Estimates from a network trained on simulations for possibly hypothetical materials (not calculations).

melt-quenched amorphous Mg-Hf-Sc-O (cation ratio Mg:Hf:Sc = 55:32:13) by ML-r2SCAN+rVV10 (remark: a learned potential made the glass) → density 5.78 g/cm³
LaGaO3 in Pnma by ML-DFT (r2SCAN) (remark: without LO-TO splitting) → highest zone-center phonon 699 cm⁻¹
Tb3ErCu2O8 in I4/mmm, tetragonal by ML-r2SCAN+U (remark: without LO-TO splitting) → highest zone-center phonon 644 cm⁻¹
Ag4CaF6 in P4/mnc by ML-DFT (r2SCAN) → formation energy -1.94 eV per atom
BiSb(P2O7)2 in P21/c, monoclinic by ML-DFT (r2SCAN) → formation energy -2.09 eV per atom
amorphous Co91Si9 by ML-DFT (r2SCAN) (remark: a learned potential made the glass) → formation energy 0.03 eV/atom
melt-quenched amorphous germanium-arsenic-antimony (34 at.% Ge, 57 at.% As and 9 at.% Sb) by ML-r2SCAN+rVV10 (remark: a learned potential made the glass) → formation energy 0.08 eV/atom
SmTm9Bi2Pt2Ti7Ge2SiO42 in C2/m, monoclinic by ML-r2SCAN, quasi-harmonic to first order → mean linear thermal expansion at 300 K by r2SCAN 8.6 10⁻⁶/K